Machine-learning estimates, not calculations

Compound & Functional & Remark & Work of separation [J/m²] \\
\hline
P-3m1 TiTe2(0001) on Fm-3m PbTe(100) & surrogate r2SCAN+rVV10 & this method failed a lab check: work of separation & 0.37 \\
Ti$_5$Se$_4$(110) (I4/m)/HoRh(100) (Pm$\bar{3}$m) & surrogate r2SCAN+rVV10 & - & 2.38 \\
Bi(0001) on HfC(110) (rock salt structure) & surrogate r2SCAN+rVV10 & this method has passed no lab check, and failed one on pairs that react & 1.79 \\
ScAlN$_2$(010) (Pmc2$_1$) [wurtzite (10-10)]/La$_2$O$_2$Se(01$\bar{1}$1) (P$\bar{3}$m1) & surrogate r2SCAN+rVV10 & - & 1.26 \\
AlF$_3$(01$\bar{1}$2) (R$\bar{3}$c)/MoS$_2$(0001) (R3m) & surrogate r2SCAN+rVV10 & - & 0.21 \\
Pnnm RuAs2(010) on F-43m BP(110) & surrogate r2SCAN+rVV10 & - & 1.62 \\
TiTe$_2$(0001) (P$\bar{3}$m1)/AgScO$_2$(0001) (R$\bar{3}$m) & surrogate r2SCAN+rVV10 & this method failed a lab check: work of separation & 1.02 \\
KLaS$_2$(10$\bar{1}$4) (R$\bar{3}$m)/CuInTe$_2$(110) (I$\bar{4}$2d) & surrogate r2SCAN+rVV10 & - & 0.44 \\
Ni$_3$Si(100) (Pm$\bar{3}$m)/IrGe(001) (Pnma) & surrogate r2SCAN+rVV10 & - & 3.86 \\
P63/mcm Hf5Si3(0001) on I4/m Ti4O5(101) & surrogate r2SCAN+rVV10 & - & 3.5 \\
CrB$_4$(101) (Pnnm)/HoS(100) (Fm$\bar{3}$m) & surrogate r2SCAN+rVV10 & - & 2.29 \\
Pb(111) on ThO2(110) (fluorite structure) & surrogate r2SCAN+rVV10 & this method failed a lab check: a work of adhesion's change between two substrates & 0.58 \\
Cu$_3$Al(001) (Pmmn)/MgS(100) (Fm$\bar{3}$m) & surrogate r2SCAN+rVV10 & this method failed a lab check: work of separation & 0.71 \\
AgLaOS(102) (P4/nmm)/LiH(100) (Fm$\bar{3}$m) & surrogate r2SCAN+rVV10 & - & 0.71 \\
Cmcm ZrSi(010) on I4/mmm Ba4Sb2O(001) & surrogate r2SCAN+rVV10 & this method failed a lab check: work of separation & 0.98 \\
Si(110) (Fd$\bar{3}$m)/PbTiO$_3$(100) (Pm$\bar{3}$m) & surrogate r2SCAN+rVV10 & - & 1.67 \\
YGe(111) (Cmcm)/Pb(111) (Fm$\bar{3}$m) & surrogate r2SCAN+rVV10 & - & 1.19 \\
TmIn$_3$(100) (Pm$\bar{3}$m)/LaCd(100) (Pm$\bar{3}$m) & surrogate r2SCAN+rVV10 & - & 2.11 \\
Pm-3m Cu3Au(111) on C2/m Ga4GeO8(20-1) & surrogate r2SCAN+rVV10 & this method failed a lab check: work of separation & 0.68 \\
Pt(111) (Fm$\bar{3}$m)/UO$_3$(100) (Pm$\bar{3}$m) & surrogate r2SCAN+rVV10 & this method failed a lab check: work of separation & 0.99 \\
V(111) (Im$\bar{3}$m)/ZrO$_2$(111) (Fm$\bar{3}$m) & surrogate r2SCAN+rVV10 & this method failed a lab check: work of separation & 2.17 \\
Dy(10$\bar{1}$0) (P6$_3$/mmc)/LaAlO$_3$(01$\bar{1}$2) (R$\bar{3}$c) & surrogate r2SCAN+rVV10 & this method failed a lab check: work of separation & 2.3 \\
film of Ti(0001) on B-ended aluminium diboride-type YB$_2$(0001) & surrogate r2SCAN+rVV10 & this method has passed no lab check, and failed one on pairs that react & 6.97 \\
Ti$_4$O$_5$(101) (I4/m)/SrZnO$_2$(001) (Pnma) & surrogate r2SCAN+rVV10 & this method failed a lab check: work of separation & 2.51 \\
Mo$_2$N(100) (I4$_1$/amd)/BaF$_2$(111) (Fm$\bar{3}$m) & surrogate r2SCAN+rVV10 & this method failed a lab check: work of separation & 0.72 \\
HfIr$_3$(100) (Pm$\bar{3}$m)/Mo(100) (Im$\bar{3}$m) & surrogate r2SCAN+rVV10 & - & 5.79 \\
ZrPtGe(001) (Pnma)/Pd$_7$Se$_4$(010) (P2$_1$2$_1$2) & surrogate r2SCAN+rVV10 & - & 2.82 \\
BaSb$_2$O$_6$(10$\bar{1}$2) (P$\bar{3}$1m)/ZnS(110) (F$\bar{4}$3m) & surrogate r2SCAN+rVV10 & - & 0.92 \\
Pm-3m MgAu(111) on Fm-3m ZrB12(111) & surrogate r2SCAN+rVV10 & - & 2.62 \\
Pm-3m ScPd3(100) on P6/mmm SrPd5(0001) & surrogate r2SCAN+rVV10 & - & 4.08 \\
TiO$_2$(112) (I4$_1$/amd)/BN(110) (F$\bar{4}$3m) & surrogate r2SCAN+rVV10 & - & 0.75 \\
Ti$_2$AlC(0001) (P6$_3$/mmc)/Pt$_3$Si(10$\bar{1}$) (C2/m) & surrogate r2SCAN+rVV10 & - & 5.06 \\